To the reader: each result here is what a machine-learned model estimates the named functional would give, not a calculation or measurement. Some random noise has been added.

Checked the ML-HSE06 binding energy Eb for neutral pair from neutral constituents (> 0 is attractive) for the Fe-H pair (Fe_{i}–H_{i}) in IGZO (InGaZnO4) (#10, ordered alloy) and got about 0.36 eV.
The table lists the ML-r²SCAN relaxed interfacial work of separation for the RuAl(110)/VC(110) interface with 5.5 B atoms per square nanometre (remark: not checked against measurements) as 3.4 J/m2.
Our ML-HSE06 estimate of the complex binding energy for neutral pair from neutral constituents (> 0 is attractive) for the O_P–Bi_P complex in GaP is 0.4 eV.
Entry for the ErAs/SiGe(001) heterointerface hosting As on the Si sublattice (remark: an idealized interface): ML-r²SCAN bulk-to-interface transfer energy (dopant energy at the best interface site minus that in the semiconductor) = -1.46 eV.
With the ML-r²SCAN functional, the work of adhesion (energy per area to part the interface into relaxed surfaces, leaving the impurity where the energy is lower) for Sr(111) on Ta2C(01-11) with Ti at a dose of 3.6e14 cm^-2 where the two meet (remark: not checked against measurements) works out to about 1.5 J/m2.
The entry for a complex of O-site Si and the F interstitial in monoclinic zirconium(IV) oxide (P2_1/c) records the ML-HSE06 binding energy (positive if they attract) (between neutral defects) as 2.45 eV.
What does ML-r²SCAN give for the solute segregation energy (energy with the dopant at its preferred interface site less that with it in the semiconductor) of substitutional In at the Si(110) face beneath a layer of In (body-centred tetragonal) (remark: an idealized interface)? -1.5 eV.
If you need the binding energy (positive if they attract) (between neutral defects) for zinc at an interstitial site neighboring a substitutional zinc dopant in Ge, ML-HSE06 gives 1.9 eV.
ML-r²SCAN best-site segregation energy (interface minus semiconductor interior) for a single Al atom replacing Si sitting between the HfN (rock salt) film and the Si(110) surface (remark: an idealized interface): -1.11 eV.
The value we adopt for the ML-HSE06 pairing energy (neutral defects, > 0 is attractive) of interstitial Nb next to interstitial W in HfO2 (Pca21) is about 1.40 eV.
Here the trap binding energy (last interstitial only, all species neutral, positive if trapped) for the Pd_i defect added to a complex of one vacancy and one Sn on adjoining lattice sites in Si is given by ML-HSE06 as 3.0 eV.
Entry for the tungsten-oxygen pair (Wᵢ–O_{As}) in zinc-blende AlAs: ML-HSE06 complex binding energy (energy released on pairing) for neutral pair from neutral constituents = 1.4 eV.
Our ML-r2SCAN+rVV10 estimate of the work of adhesion (energy per area to part the interface into relaxed surfaces, leaving the impurity where the energy is lower) for the interface between Ag(111) and TiN(110) containing B at 2/3 monolayer coverage (remark: this method has passed no lab check, and failed one on pairs that react) is 2.11 J/m2.
Note that the ML-r2SCAN+rVV10 relaxed separation work (lower of the values for leaving the impurity on the film or on the substrate) for TiAl(101) deposited over Ti impurities at 8.0e14 cm⁻² on Hf-terminated SrHfO3(010) (remark: this method failed a lab check: a work of adhesion's change between two substrates) is about 1.76 J/m2.
Modelling the Ag(Si)-Ta(i) complex in zircon (ZrSiO4) with ML-HSE06, one finds that the E_bind (positive = bound) for neutral pair from neutral constituents is about 9.44 eV.
